Ir3Cu3Tl11Cl26 [#2]
functional: ML-HSE06 hybrid DFT
estimated bandgap energy: 0.53 eV

C4I3BrF12 [#2]
functional: ML-HSE06+D3
estimated bandgap energy: 2.91 eV

MnLiCs2Cl6 [#225]
functional: ML-HSE06 hybrid DFT
estimated bandgap energy: 0.22 eV

CoAg15Te4S7 [P3m1]
functional: ML-HSE06 hybrid DFT
estimated bandgap energy: 0.11 eV

CaFeMoO4 [Pmc21]
functional: ML-HSE06 hybrid DFT
estimated bandgap energy: 1.34 eV

CdCu2SiTe2S2 [#5]
functional: ML-HSE06 with spin-orbit coupling
estimated bandgap energy: 1.59 eV

Na7O2I2Cl [#2]
functional: ML-HSE06 hybrid DFT
estimated bandgap energy: 3.32 eV

Co3(AcO3)2 [P21212]
functional: ML-HSE06 hybrid DFT
estimated bandgap energy: 3.08 eV

Mn3Sr8C8 [#12]
functional: ML-HSE06 hybrid DFT
estimated bandgap energy: 0.00 eV

TaMnO3 [#148]
functional: ML-HSE06 hybrid DFT
estimated bandgap energy: 1.42 eV

V2LuAgO7 [#14]
functional: ML-HSE06 hybrid DFT
estimated bandgap energy: 3.67 eV

PbMgBe4O8H6F4 [#6]
functional: ML-GW (G₀W₀@HSE06)
estimated bandgap energy: 5.59 eV

Cd2Rb4Cs3Br4Cl7 [#139]
functional: ML-HSE06 hybrid DFT
estimated bandgap energy: 4.13 eV

SnTiNiTe3 [#11]
functional: ML-HSE06 hybrid DFT
estimated bandgap energy: 0.00 eV

NiPtO3 [R3m]
functional: ML-DD-RSH-CAM with spin-orbit coupling
estimated bandgap energy: 3.32 eV

Ti3Tl3Ge4Pd2O15 [#11]
functional: ML-HSE06 hybrid DFT
estimated bandgap energy: 1.52 eV